At the ML-r2SCAN with hybrid band edges level, InP covered by a-Sc0.6Ta0.4O1.38N0.35 (remark: a learned potential made the glass; this method failed a lab check) shows an electron barrier of 1.89 eV.

According to ML-r2SCAN, Rb4NaPu3O8 [R-3m, rhombohedral] has a shear modulus of 36.8 GPa.

At the ML-r2SCAN level, the interface between crystalline Mg3W and a-HfSiO4 (remark: a learned potential made the glass; this method failed a lab check) shows an effective work function of 3.76 eV.

According to ML-r2SCAN and HSE06, Mg2YCr3S8 [R-3m, rhombohedral] has an electronic permittivity of 6.04.